Estimated by a model fitted to DFT

{"formula": "aluminum diboride (0001)/RbHoO2(0001) stack", "xc": "ML-predicted r²SCAN+rVV10", "remark": "this method failed a lab check: work of separation", "W_sep [J/m^2]": 0.49}
{"formula": "TiAl(101) on B-ended Mo2B(001) (CuAl2 structure)", "xc": "ML-predicted r²SCAN+rVV10", "remark": "this method has passed no lab check, and failed one on pairs that react", "W_sep [J/m^2]": 4.34}
{"formula": "Sr-terminated strontium zirconate (010) (orthorhombic perovskite structure)–zirconium(0001) interface", "xc": "ML-predicted r²SCAN+rVV10", "remark": "this method failed a lab check: a work of adhesion's change between two substrates", "W_sep [J/m^2]": 1.66}
{"formula": "erbium(0001)/zirconium disilicide (001) stack", "xc": "ML-predicted r²SCAN+rVV10", "W_sep [J/m^2]": 3.04}
{"formula": "Pnnm InS(010) on P3121 Te(10-10)", "xc": "ML-predicted r²SCAN+rVV10", "W_sep [J/m^2]": 0.31}
{"formula": "ZrNi3(10-10)/rhenium(10-11) stack", "xc": "ML-predicted r²SCAN+rVV10", "W_sep [J/m^2]": 5.59}
{"formula": "titanium nitride (100)/Ta4N5(001) stack", "xc": "ML-predicted r²SCAN+rVV10", "W_sep [J/m^2]": 4}
{"formula": "YPo(100)/copper germanium sulfide (010) stack", "xc": "ML-predicted r²SCAN+rVV10", "remark": "this method failed a lab check: work of separation", "W_sep [J/m^2]": 1.64}
{"formula": "I-42d ZnSnAs2(110) on Pm-3m BaSnO3(110)", "xc": "ML-predicted r²SCAN+rVV10", "W_sep [J/m^2]": 1.29}
{"formula": "In(101) on VSi2(0001) (C40 structure)", "xc": "ML-predicted r²SCAN+rVV10", "remark": "this method has passed no lab check, and failed one on pairs that react", "W_sep [J/m^2]": 1.64}
{"formula": "iron rhodium (110)/Li2CeP2(0001) stack", "xc": "ML-predicted r²SCAN+rVV10", "remark": "this method failed a lab check: work of separation", "W_sep [J/m^2]": 1.58}
{"formula": "chromium aluminum carbide (0001)/ruthenium diboride (001) stack", "xc": "ML-predicted r²SCAN+rVV10", "W_sep [J/m^2]": 4.14}
{"formula": "P63/mmc Ti2GaN(10-10) on P42/mnm GeO2(100)", "xc": "ML-predicted r²SCAN+rVV10", "remark": "this method failed a lab check: work of separation", "W_sep [J/m^2]": 2.12}
{"formula": "titanium monoxide (20-1)/YCuS2(100) stack", "xc": "ML-predicted r²SCAN+rVV10", "remark": "this method failed a lab check: work of separation", "W_sep [J/m^2]": 1.09}
{"formula": "Im-3m Cs(111) on P-3c1 Mg4Nb2O9(0001)", "xc": "ML-predicted r²SCAN+rVV10", "remark": "this method failed a lab check: work of separation", "W_sep [J/m^2]": 0.74}
{"formula": "SrCaSn(001)/NaMgAs(001) stack", "xc": "ML-predicted r²SCAN+rVV10", "W_sep [J/m^2]": 0.65}
{"formula": "dimolybdenum carbide (101)/indium monoselenide (0001) [P63/mmc] stack", "xc": "ML-predicted r²SCAN+rVV10", "remark": "this method failed a lab check: work of separation", "W_sep [J/m^2]": 1.51}
{"formula": "barium fluoride (110)/ScPdSb(110) stack", "xc": "ML-predicted r²SCAN+rVV10", "W_sep [J/m^2]": 1.12}
{"formula": "hafnium ditelluride (0001)/Nb2Se3(10-1) stack", "xc": "ML-predicted r²SCAN+rVV10", "W_sep [J/m^2]": 0.33}
{"formula": "indium(001)/titanium(0001) stack", "xc": "ML-predicted r²SCAN+rVV10", "W_sep [J/m^2]": 2.73}
{"formula": "Mo3Ge(110)/strontium cyanamide (11-20) stack", "xc": "ML-predicted r²SCAN+rVV10", "remark": "this method failed a lab check: work of separation", "W_sep [J/m^2]": 1.32}
{"formula": "aluminum(100)/neodymium hexaboride (111) stack", "xc": "ML-predicted r²SCAN+rVV10", "W_sep [J/m^2]": 1.36}
{"formula": "Fdd2 Ag2O3(010) on P-3m1 Ag2BaS2(0001)", "xc": "ML-predicted r²SCAN+rVV10", "W_sep [J/m^2]": 1.35}
{"formula": "barium oxide (100)/CaGe2O5(10-1) stack", "xc": "ML-predicted r²SCAN+rVV10", "W_sep [J/m^2]": 0.93}